Neural-network predictions for known or invented materials (not first-principles results):

Q: What does ML-DFT-r2SCAN give for the (11$\bar{2}$0) surface of HgV$_{18}$Ca$_{9}$GeC$_{38}$ (P$\bar{6}$2m)?
A: The surface energy is 1.7 J/m2.

Task: estimate the ML-DFT-HSE06 result for AlGaZn$_{3}$Te$_{6}$ (R3).
Answer: predicted band gap 2.0 eV

Q: What does ML-r²SCAN+rVV10 with HSE06 band edges give for Ta$_{5}$Si$_{3}$(110) (I4/mcm) on GdAlO$_{3}$(100) (Pnma) (remark: this method failed a lab check; 4f levels left out)?
A: The electron barrier is 2.5 eV.

Task: estimate the ML-DFT-r2SCAN result for niobium in palladium at 550 K.
Answer: free energy of segregation to grain boundaries -0.1 eV

Task: estimate the ML-DFT-r2SCAN result for a dilute Fe solute in aluminum (Fm$\bar{3}$m).
Answer: heat of solution from its element -0.4 eV

Task: estimate the ML-DFT-r2SCAN result for a Ti$_{3}$Au contact on AlGaN$_{2}$(10$\bar{1}$0).
Answer: interface energy -0.2 J/m²

Task: estimate the ML-DFT-r2SCAN result for Ru$_{7}$Cr$_{3}$Zn$_{2}$Zr$_{2}$ (P31m).
Answer: predicted band gap 0.0 eV

Task: estimate the ML-DFT-r2SCAN result for amorphous SiO2/HfO2 with an oxide layer of 75% Ga and 25% Ba (remark: a learned potential made the glass; this method failed a lab check; the HfO2 is largely crystalline).
Answer: threshold shift -0.41 V